Properties predicted by machine learning for known or invented materials (not calculations).

ML-r2SCANh run on AgCdAlSe3 [C222] finished: optical dielectric constant = 5.86
ML-DFT (PBEsol) run on LaIr3 [R-3m] finished: resistivity ρ at 300 K = 141 μΩ·cm